Machine-learning estimates, not calculations

Task: estimate the ML-predicted r2SCAN+rVV10 result for Os (0001) grown on ZrRh$_3$ (110).
Answer: work of separation 4.7 J/m²

Q: What does ML-predicted r2SCAN+rVV10 give for Fm-3m Cs2TeBr6(111) on R-3m RbHoS2(0001)?
A: The work of separation is 0.28 J/m².

Task: estimate the ML-predicted r2SCAN+rVV10 result for Fm-3m Au(100) on R-3m PtTe(0001).
Answer: work of separation 1.22 J/m²

Q: What does ML-predicted r2SCAN+rVV10 give for PbTe (110) grown on Cu$_3$TaSe$_4$ (110)?
A: The work of separation is 0.66 J/m².

Q: What does ML-predicted r2SCAN+rVV10 give for SmRh (111) grown on Mo (111)?
A: The work of separation is 4.09 J/m².

Task: estimate the ML-predicted r2SCAN+rVV10 result for LaCd (111) grown on MgB$_9$N (0001) (remark: this method failed a lab check: work of separation).
Answer: work of separation 2.55 J/m²

Q: What does ML-predicted r2SCAN+rVV10 give for Cu$_2$GeS$_3$ (010) grown on RbSmO$_2$ (0001)?
A: The work of separation is 0.46 J/m².

Task: estimate the ML-predicted r2SCAN+rVV10 result for ilmenite-type CaSnO$_3$ (01$\bar{1}$2) grown on RbN$_3$ (112).
Answer: work of separation 0.69 J/m²

Task: estimate the ML-predicted r2SCAN+rVV10 result for Fm-3m Rh(111) on Fm-3m LaTe(100).
Answer: work of separation 2.67 J/m²

Task: estimate the ML-predicted r2SCAN+rVV10 result for Pd (001) deposited on shcherbinaite-type V$_2$O$_5$ (001) (remark: this method failed a lab check: a work of adhesion's change between two substrates).
Answer: work of separation 0.98 J/m²

Task: estimate the ML-predicted r2SCAN+rVV10 result for La$_2$BiO$_2$ (103) grown on Zr (10$\bar{1}$1).
Answer: work of separation 2.16 J/m²

Task: estimate the ML-predicted r2SCAN+rVV10 result for Pd$_{13}$Te$_3$ (111) grown on TaGe$_2$ (0001).
Answer: work of separation 3.43 J/m²

Task: estimate the ML-predicted r2SCAN+rVV10 result for Pt$_2$Si (100) grown on Fe$_3$Al$_2$Si$_4$ (010).
Answer: work of separation 3.42 J/m²

Q: What does ML-predicted r2SCAN+rVV10 give for P63/mmc SrAgP(10-12) on Pbcn AlTaO4(001)?
A: The work of separation is 1.2 J/m².

Q: What does ML-predicted r2SCAN+rVV10 give for Rb2PtCl6(110) with a LaMg(100) overlayer (remark: this method failed a lab check: work of separation)?
A: The work of separation is 2.86 J/m².

Task: estimate the ML-predicted r2SCAN+rVV10 result for TaGe$_2$ (10$\bar{1}$0) grown on AgCuS (010) (remark: this method failed a lab check: work of separation).
Answer: work of separation 1.84 J/m²

Q: What does ML-predicted r2SCAN+rVV10 give for V$_3$Sb (100) grown on Ti$_5$Te$_4$ (100)?
A: The work of separation is 1.53 J/m².

Q: What does ML-predicted r2SCAN+rVV10 give for Mo$_2$B (211) grown on TiSi$_2$ (010) [Fddd]?
A: The work of separation is 4.09 J/m².

Task: estimate the ML-predicted r2SCAN+rVV10 result for Ru (0001) grown on PtSe$_2$ (0001).
Answer: work of separation 1.97 J/m²

Q: What does ML-predicted r2SCAN+rVV10 give for Nb$_3$Te (110) grown on HfSi$_2$ (010)?
A: The work of separation is 4.73 J/m².

Task: estimate the ML-predicted r2SCAN+rVV10 result for Fm-3m La(111) on R3m MoS2(0001) (remark: this method failed a lab check: work of separation).
Answer: work of separation 1.37 J/m²

Task: estimate the ML-predicted r2SCAN+rVV10 result for Ag (111) deposited on scheelite-type PbWO$_4$ (001) (remark: this method failed a lab check: a work of adhesion's change between two substrates).
Answer: work of separation 0.58 J/m²

Q: What does ML-predicted r2SCAN+rVV10 give for OsP$_2$ (101) grown on CuSbS$_2$ (001)?
A: The work of separation is 1.16 J/m².

Task: estimate the ML-predicted r2SCAN+rVV10 result for MnGa (001) grown on LaRh (111).
Answer: work of separation 2.7 J/m²

Q: What does ML-predicted r2SCAN+rVV10 give for Pm-3m CoAl(100) on F-43m ZnTe(100) (remark: this method failed a lab check: work of separation)?
A: The work of separation is 2.65 J/m².

Q: What does ML-predicted r2SCAN+rVV10 give for MgCu$_2$ (100) grown on YNi$_2$ (100)?
A: The work of separation is 3.65 J/m².

Task: estimate the ML-predicted r2SCAN+rVV10 result for Ti$_5$Si$_3$ (10$\bar{1}$0) grown on IrO$_2$ (100).
Answer: work of separation 5.82 J/m²

Task: estimate the ML-predicted r2SCAN+rVV10 result for P63/mmc PtSn(10-10) on P63/mmc Co(0001).
Answer: work of separation 2.54 J/m²

Task: estimate the ML-predicted r2SCAN+rVV10 result for BaTiF$_6$ (01$\bar{1}$2) grown on rhombohedral Ga$_2$O$_3$ (10$\bar{1}$1).
Answer: work of separation 0.72 J/m²

Task: estimate the ML-predicted r2SCAN+rVV10 result for Imm2 Cu2GeTe3(101) on Fm-3m Rh(111).
Answer: work of separation 2.45 J/m²

Q: What does ML-predicted r2SCAN+rVV10 give for LaMg$_3$ (100) grown on YSi (001)?
A: The work of separation is 1.87 J/m².

Q: What does ML-predicted r2SCAN+rVV10 give for Si (111) grown on Sr$_2$TiO$_4$ (001)?
A: The work of separation is 1.52 J/m².